Machine-learning estimates, not calculations

At the ML-predicted HSE06 level, Ge on Sn's site next to Sn on O's site in rutile SnO2 (P42/mnm) shows a pair binding energy at total charge +1 of 1.38 eV.
At the estimated HSE06 level, the S_Se substitutional defect as a nearest neighbour of Ti at a site normally held by W in bulk 2H-WSe2 (remark: shallow levels aren't counted) shows a transition level above valence band (0/-1) of 0.19 eV.
At the estimated HSE06 level, a complex of substitutional silver on the gallium sublattice and a V_Ga vacancy in β-Ga2O3 shows a stabilization energy of the pair in Ag_Ga(0) + v_Ga(-1) → Ag_Ga–v_Ga(-1) of 1.26 eV.
At the estimated HSE06 level, O on N's site next to Te on N's site in wurtzite GaN shows a pair binding energy at total charge 0 of -0.11 eV.
According to estimated HSE06, Ba substituting for W in the first coordination shell of the Cu-on-W substitution in bulk 2H-WS2 (remark: shallow levels aren't counted) has a E(-2/-3) − E_VBM of 1.34 eV.
According to ML-r2SCAN, the 0 state of Ag atom at an interstitial site in MgO (Fm-3m) (rock-salt) has a hopping barrier for long-range diffusion of 0.38 eV.
At the ML-estimated HSE06 level, La on Hf's site next to Na on Hf's site in monoclinic HfO2 shows a pair binding energy (La_Hf(-1) + Na_Hf(0) → La_Hf–Na_Hf(-1)) of 0.88 eV.
According to surrogate HSE06, the Mn-on-Al substitution and the S_N substitutional defect on neighbouring sites in wurtzite AlN (P63mc) has a complex binding energy with E_F at mid-gap of 1.03 eV.
At the surrogate HSE06 level, the nearest-neighbour pair of the Bi-on-C substitution and the Al_C substitutional defect in diamond (C) (remark: shallow levels aren't counted) shows a depth of the -1/-2 level below the CBM of 0.49 eV.
At the ML-estimated HSE06 level, Te in place of one O atom beside an In atom occupying a Zr site in monoclinic ZrO2 shows a binding energy (positive if they attract) (In_Zr(-1) + Te_O(+2) → In_Zr–Te_O(+1)) of 1.12 eV.
According to ML-estimated HSE06, Al substituting for Si adjacent to F at an interstitial site in 4H-SiC (P63mc) (remark: shallow levels aren't counted) has a charge transition level (0/-2) below the conduction band minimum of 1.55 eV.
According to ML-estimated HSE06, the first-neighbour pair formed by the K_i defect and H at an interstitial site in wurtzite ZnO has a binding energy (positive if they attract) (Fermi level at mid-gap) of -0.33 eV.
According to estimated HSE06, one K atom in place of a host Cd atom immediately neighbouring Mo at a site normally held by Cd in sphalerite-type CdTe has a fixed-charge binding energy for K_Cd(-1) + Mo_Cd(0) → K_Cd–Mo_Cd(-1) of 0.06 eV.
At the ML-estimated HSE06 level, the 1NN complex of the Be-on-Si substitution with one K atom in place of a host Si atom in β-Si3N4 shows a complex binding energy for total charge -3 of 0.25 eV.
According to ML-estimated HSE06, substitutional As on the Ge sublattice paired with a Li interstitial in diamond-cubic Ge (remark: shallow levels aren't counted) has a transition level above valence band (+2/0) of 0.56 eV.
At the surrogate HSE06 level, an interstitial Li atom in the first coordination shell of Al on the Si sublattice in α-quartz SiO2 (remark: shallow levels aren't counted) shows a charge transition level (0/-2) below the conduction band minimum of 0.24 eV.
At the estimated HSE06 level, Ge on Al's site next to Sn on Al's site in sapphire (Al2O3) shows a binding energy (positive if they attract) (Ge_Al(-3) + Sn_Al(-1) → Ge_Al–Sn_Al(-4)) of -0.19 eV.
According to estimated HSE06, an yttrium atom at an interstitial site beside beryllium at an yttrium site in bixbyite Y2O3 (remark: shallow levels aren't counted) has a transition level above valence band (0/-1) of 5.36 eV.
At the ML-predicted HSE06 level, a complex of a Si_Zr substitution and a Sr_Zr substitution in HfZrO4 (Pc) (an ordered alloy) shows a neutral binding energy of 1.55 eV.
According to ML-estimated HSE06, the nearest-neighbour configuration of Ti occupying one La site and substitutional Ge on the La site in hexagonal La2O3 (P-3m1) has an association energy for Ge_La(-1) + Ti_La(+1) → Ge_La–Ti_La(0) of 0.47 eV.
At the surrogate HSE06 level, a nearest-neighbor pair of a Cl interstitial and substitutional Sc on the Be sublattice in wurtzite BeO (remark: shallow levels aren't counted) shows a -2/-4 level, VBM-referenced of 9.32 eV.
At the surrogate HSE06 level, Al on Ga's site next to O on As's site in zinc-blende GaAs (remark: shallow levels aren't counted) shows a transition level above valence band (+1/-1) of 0.89 eV.
According to estimated r2SCAN, vanadium hopping between interstitial positions in fluorite-type CaF₂ (charge state +1) has a migration barrier of 1.4 eV.
At the ML-HSE06 level, the Mg_Ge substitutional defect adjacent to the Ga-on-Ge substitution in rutile GeO2 (remark: shallow levels aren't counted) shows a (-2/-3) level measured from the valence band maximum of 1.81 eV.
According to estimated HSE06, N on the O site next to P on the In site in bixbyite In2O3 (remark: shallow levels aren't counted) has an energy of the +6/+5 transition above the valence band top of 0.19 eV.
According to ML-estimated HSE06, a nearest-neighbor pair of a V_O vacancy and an Ag atom occupying an Al site in rhombohedral LaAlO3 has a binding energy in the neutral charge state of 6.55 eV.
At the estimated HSE06 level, Mg on the Ga sublattice as a nearest neighbour of Sr on the In sublattice in CuAu-I ordered InGaAs2 (P-4m2) (an ordered alloy) shows a binding energy evaluated at mid-gap of -0.39 eV.
At the surrogate r2SCAN level, migration of interstitial F in ZnS (F-43m) (zinc-blende, charge +1) shows a hopping barrier for long-range diffusion of 1.36 eV.